Rough figures, taken from calculations and perturbed at random

approximate HSE06 predicts that the nearest-neighbour pair of one Mn atom in place of a host Ga atom and P occupying one N site in wurtzite GaN has an energy of the +2/+1 transition below the conduction band bottom of 2.13 eV. approximate HSE06 gives a nearest-neighbor pair of a vacant magnesium site and aluminum substituting for magnesium in rock-salt MgO a transition level above valence band (0/-1) of 0.85 eV.